A fitted model's guesses for known or invented materials (not first-principles results).

KAu₂Pd₂ (space group P2₁/m), (100) surface plane by ML-r2SCAN+rVV10 -> surface formation energy 0.96 J m⁻²
β-Al0.75In0.5Ga0.75O3/β-Al1.25In0.25Ga0.5O3 on β-Al1.5In0.5O3(001) by an ML model of a dielectric-dependent hybrid+SOC (remark: this method failed a lab check) -> ΔEv (β-Al₀.₇₅In₀.₅Ga₀.₇₅O₃ relative to β-Al₁.₂₅In₀.₂₅Ga₀.₅O₃) 0.33 eV
zinc carbonate (space group R3̄c), I atom occupying an O lattice site (I_O), under the most favorable growth conditions for the defect by ML-r2SCAN with HSE06 band edges (remark: further charges may be stable) -> formation energy ΔEf with the Fermi level at the center of the bandgap 4.77 eV
Bi₂FeTiO₆ (space group Pm), at T = 300 K by ML-r2SCAN+U -> lattice thermal conductivity κl in the absence of isotopic disorder 2.11 W m-1 K-1
PtIn₆Ge₂O₉ (space group Fm3̄m), Cr atom occupying a Ge lattice site (Cr_Ge), under the most favorable growth conditions for the defect by ML-r2SCAN with HSE06 band edges (remark: further charges may be stable) -> formation energy ΔEf with the Fermi level at the center of the bandgap 1.92 eV
amorphous Al46Ti31N23 oxide by ML-r2SCAN with HSE06's shift (remark: a learned potential made the glass; this method failed a lab check) -> predicted E_Tauc 4.06 eV
ZnFe₂Cu₂Pd₅ (space group Ibam) by ML-r2SCAN -> Drude plasma frequency 4.59 eV
PbHf0.25Sn0.75O3/LaLuO3 on Ba0.5Pb0.5Hf0.25Sn0.75O3(001) by an ML model of a dielectric-dependent hybrid+SOC (remark: this method failed a lab check) -> ΔEc (LaLuO₃ relative to PbHf₀.₂₅Sn₀.₇₅O₃) 3.01 eV